Estimates, from a fitted model

# ML-estimated lattice constant c [Å]; ML-estimated bulk modulus [GPa]; ML-estimated highest phonon frequency [cm⁻¹]
Ba2Mg3Si (P63/mmc) = 12.06 31 290
Y3WO6I3 (P63/m) = 7.50 58 850
TbMn4Al8 (I4/mmm) = 5.48 100 390
GdAgSn (P-62m) = 5.64 71 170
VZnAsH3O4 (R-3) = 10.26 55 2400
GaMn2.592Al0.108 (I4/mmm) = 7.02 110 300
Cu1.2Ag0.8MnSnSe4 (I-42m) = 11.99 53 240
SbTe0.98S0.02 (P-3m1) = 23.36 37 170